Q: What does ML-r2SCANh give for BiGaO3 (space group R3c)?
A: The clamped-ion dielectric permittivity ε(∞) is 5.32.

Task: estimate the ML-r2SCAN+rVV10 with HSE06 band edges result for monolayer PtSe2 on HfSiS (remark: this method failed a lab check).
Answer: electron Schottky barrier 0.76 eV

Task: estimate the ML-r2SCAN result for tetragonal FeNiAlPt (space group I-4m2).
Answer: ΔHf -0.53 eV per atom

Q: What does ML-r2SCAN+rVV10 give for Ga35Ge31Sb10Se24 glass (at.%) (remark: a learned potential made the glass)?
A: The modulus of elasticity is 61 GPa.